1L-MoTe₂/Re(101̄0) interface / ML-r²SCAN+rVV10 with HSE06 band edges (remark: this method failed a lab check) / electron barrier 0.69 eV
1L-ZrNCl/Sn(101) interface / ML-r²SCAN+rVV10 with HSE06 band edges (remark: this method failed a lab check) / electron barrier 0.18 eV
1L-α-In₂Se₃ (tetrahedral In down)/As(011̄2) interface / ML-r²SCAN+rVV10 with HSE06 band edges (remark: this method failed a lab check) / electron barrier 0.53 eV
monolayer h-BN on VSe2 / ML-r²SCAN+rVV10 with HSE06 band edges (remark: this method failed a lab check) / electron barrier 3.90 eV
1L-GaTe/Pd(100) interface / ML-r²SCAN+rVV10 with HSE06 band edges (remark: this method failed a lab check) / electron barrier 0.98 eV
1L-HfSe₂/Ir(100) interface / ML-r²SCAN+rVV10 with HSE06 band edges (remark: this method failed a lab check) / electron barrier 0.46 eV
1L-Bi₂Se₃/Os(0001) interface / ML-r²SCAN+rVV10 with HSE06 band edges (remark: this method failed a lab check) / electron barrier -0.65 eV
monolayer Sb2Te3 on IrTe2 / ML-r²SCAN+rVV10 with HSE06 band edges (remark: this method failed a lab check) / electron barrier 0.23 eV